Estimated by a model fitted to DFT

* α-Al2O3 (R-3c), Nb on Al's site next to Si on Al's site: estimated HSE06 (remark: shallow levels aren't counted) E(3+/2+) - E_VBM 3.32 eV
* zinc-blende AlAs (F-43m), Be on Al's site next to Zr on Al's site: ML-HSE06 (remark: shallow levels aren't counted) E(0/1-) - E_VBM 2.08 eV
* Si2N2O (Cmc21), As on O's site next to Sn on Si's site: ML-HSE06 (remark: shallow levels aren't counted) E(2+/1+) - E_VBM 0.73 eV
* wurtzite GaN (P63mc), interstitial Li next to interstitial N: estimated HSE06 (remark: shallow levels aren't counted) E(1+/0) - E_VBM 1.72 eV
* HfSiO4 (I41/amd, #141), carbon–rhenium defect pair (CSi–ReSi): surrogate HSE06 (remark: shallow levels aren't counted) E(2+/1+) - E_VBM 2.82 eV
* ordered Hf0.5Zr0.5O2 (Pc, #7), beryllium–vacancy defect pair (BeHf–VHf), long-range-ordered alloy: ML-predicted HSE06 (remark: shallow levels aren't counted) E(1-/2-) - E_VBM 1.63 eV
* monoclinic ZrO2 (P21/c, #14), gallium–oxygen defect pair (Ga_{Zr}–O_{i}): ML-predicted HSE06 (remark: shallow levels aren't counted) E(1+/0) - E_VBM 1.39 eV
* monoclinic HfO2 (P21/c, #14), yttrium–lithium defect pair (Y_{Hf}–Li_{i}): ML-estimated HSE06 (remark: shallow levels aren't counted) E(1+/0) - E_VBM 0.28 eV
* wurtzite AlN (P63mc, #186), oxygen–chlorine defect pair (O_{N}–Cl_{i}): ML-predicted HSE06 (remark: shallow levels aren't counted) E(2+/1+) - E_VBM 2.11 eV
* beta-Ga2O3, beryllium–yttrium defect pair (BeGa–YGa): ML-predicted HSE06 (remark: shallow levels aren't counted) E(1+/0) - E_VBM 0.7 eV
* CuAu-I ordered In0.5Ga0.5As, iron–magnesium defect pair (FeGa–MgGa), long-range-ordered alloy: ML-predicted HSE06 (remark: shallow levels aren't counted) E(0/1-) - E_VBM 0.14 eV
* 2H-WS2 (P63/mmc, #194), iron–hydrogen defect pair (Fe_{W}–H_{i}): ML-HSE06 (remark: shallow levels aren't counted) E(1+/1-) - E_VBM 0.29 eV
* c-In2O3, gallium–tungsten defect pair (GaO–WIn): surrogate HSE06 (remark: shallow levels aren't counted) E(2+/1+) - E_VBM 2.5 eV
* alpha-quartz SiO2 (P3221), K on Si's site next to interstitial C: ML-predicted HSE06 (remark: shallow levels aren't counted) E(0/1-) - E_VBM 3.12 eV
* C (Fd-3m, #227), beryllium–beryllium defect pair (BeC–BeC): ML-predicted HSE06 (remark: shallow levels aren't counted) E(1-/2-) - E_VBM 3.22 eV
* cubic Y2O3, germanium–nitrogen defect pair (Ge_{Y}–N_{i}): ML-predicted HSE06 (remark: shallow levels aren't counted) E(3+/2+) - E_VBM 1.43 eV